Neural-network predictions.

Compound  Space group  System  Functional  Remark  Result
Co7Sr2  Cmcm  (310) facet  ML-DFT-r2SCAN  -  surface energy 0.96 J/m2
Cl6HgNpSn  P312  nickel at the tin position  ML-r2SCAN+rVV10 with HSE06 band edges  further charges may be stable  transition level above valence band (0/-1) 1.35 eV